Predictions of a model fitted to DFT for known or invented materials (not first-principles results)

Calculations on Mg₄Au₂Ga (space group Immm) with ML-DFT (r2SCAN) yield a shear modulus of 25.7 GPa.
With ML-r²SCAN+rVV10, we obtain for CuZn(110) on Mo₂B(101) (remark: this method failed a lab check) an ideal work of separation of 3.64 J/m^2.
Calculations on the (001) surface of C44H32O2P2 (space group C2) with ML-r²SCAN+rVV10 yield a surface energy of 0.08 J/m^2.
With ML-hybrid DFT (HSE06), we obtain for a Pb substitutional on Bi in CsHgBi (space group Cmcm) (remark: further charges may be stable) a (0/+) level relative to the valence band maximum of 0.13 eV.
Calculations on Fr2Na3IrPbF12 (space group P2/m) with ML-DFT (r2SCAN) yield an estimated band gap of 0.76 eV.
With ML-r²SCAN+rVV10 with HSE06 band edges, we obtain for the Pt₃Sn(111)/1L-BiOCl contact (remark: this method failed a lab check) an electron barrier height of 0.28 eV.
With ML-r²SCANh, we obtain for NaPaO₃ (space group Pnma) an ε_inf of 3.81.
With ML-DFT (r2SCAN), we obtain for Re3Ag on amorphous ZrO2 (remark: a learned potential made the glass) an unrelaxed work of adhesion of 1.13 J/m^2.
Calculations on RaZrSe₃ (space group P6₃/mmc) with ML-r²SCAN+rVV10 yield an E_form of -1.88 eV/atom.
Calculations on La₃AlPo₆ (space group Cmc2₁) with ML-DFT (r2SCAN) yield an estimated band gap of 1.22 eV.
Calculations on amorphous Si-La-O-N (cation ratio Si:La = 78:22, N/(N+O) = 0.17) with ML-hybrid DFT (HSE06) (remark: a learned potential made the glass) yield an estimated electronic band gap taking tail states into account of 4.75 eV.
With ML-DFT (LDA), we obtain for ScZrGe (space group I4/mmm) an E_form of -0.78 eV/atom.
With ML-r²SCAN+rVV10 with HSE06 band edges, we obtain for tetragonal CuAlS₂(101) on an orthorhombic TlF(001) substrate a VBO (CuAlS₂ − TlF) of 1.31 eV.
With ML-DFT (r2SCAN), we obtain for the (010) face of CdGeN₂ (space group Pnma) an ionization potential (IP) of 5.20 eV.
Calculations on Pb(001) on KCl(110) with ML-r²SCAN+rVV10 with HSE06 band edges yield an electron barrier height of 2.86 eV.
Calculations on amorphous Si-Al-O-N (cation ratio Si:Al = 93:7, N/(N+O) = 0.85) with ML-r²SCAN with HSE06's shift (remark: a learned potential made the glass; this method failed a lab check) yield an estimated Tauc band gap of 4.72 eV.